However they are worded, all statements below give machine-learned estimates of the named method's results, not calculations or measurements. Some random noise has been added.

For a defect pair in SiGe, ordered as zinc blende (the real alloy is random) with Ni at an interstitial site next to the As-on-Ge substitution (remark: all defects neutral), the binding energy at the ML-estimated HSE06 level of theory is about 0.49 eV.
Within the ML-estimated HSE06 approximation, the defect-defect binding energy for silicon containing the Mo interstitial and Ti on the Si sublattice as nearest neighbours (remark: all defects neutral) takes the value 1.5 eV.
We report the ML-estimated HSE06 incremental interstitial binding energy for a single In2V defect in silicon with interstitial Au attached (remark: all defects neutral) as 3.9 eV.
This section concerns the first-neighbour pair formed by Li at a site normally held by Si and an extra Mn atom between lattice sites in SiGe, whose pairing energy (isolated neutral defects minus neutral pair, positive if bound) in ML-estimated HSE06 is 2.1 eV.
For the first-neighbour pair formed by Fe at an interstitial site and a single Sn atom replacing Ge in SiGe (F-43m), we find the ML-estimated HSE06 binding energy (energy released when two neutral defects form a neutral pair) to be 0.1 eV.
Modelling a cluster of three Mg and one P substituted next to a vacancy in Ge with ML-estimated HSE06, one finds that the total complex binding energy (summed formation energies of the neutral constituents minus that of the neutral cluster) is 4.2 eV.
The ML-estimated HSE06 prediction for the pair dissociation energy (energy needed to split the neutral pair into isolated neutral defects) of C at an interstitial site and Sc at a site normally held by Ge on neighbouring sites in SiGe, ordered as zinc blende (the real alloy is random) is 2.5 eV.
For reference, the ML-estimated HSE06 pair dissociation energy (energy needed to split the neutral pair into isolated neutral defects) for Ni at an interstitial site as a nearest neighbour of Zn at an interstitial site in SiGe, ordered as zinc blende (the real alloy is random) is about 1.0 eV.
The pair binding energy (neutral charge states, negative if unbound) for the 1NN complex of one O atom in an interstitial position with Hf on the Si sublattice in silicon, according to ML-estimated HSE06, is 1.5 eV.
For a single Sb atom replacing Si and one Ti atom in an interstitial position on neighbouring sites in silicon, the ML-estimated HSE06 neutral-pair binding energy (positive when the pair is more stable than its separate neutral parts) is 0.6 eV.
Estimated pair stabilization energy (energy saved by combining two neutral defects into a neutral complex) for an extra Cr atom between lattice sites directly beside N at a site normally held by Ge in germanium (ML-estimated HSE06): 3.02 eV.
For reference, the ML-estimated HSE06 defect-pair binding energy (all species neutral, positive for attraction) for Pd substituting for Ge as a nearest neighbour of a substitutional Cu atom in germanium is 0.4 eV.
Evaluating the defect-pair binding energy (all species neutral, positive for attraction) for the nearest-neighbour pair of Cr occupying one Si site and a single vacancy in silicon with ML-estimated HSE06 gives 2.4 eV.
Here the stepwise interstitial binding energy for a monovacancy with four Be substituted in its first shell in germanium after capturing the B interstitial (remark: all defects neutral) is given by ML-estimated HSE06 as 1.72 eV.
Method: ML-estimated HSE06; property: total binding energy (fully separated minus clustered, neutral charge states throughout); structure: the vacancy-dopant cluster InN3V in silicon; value: 8.33 eV.
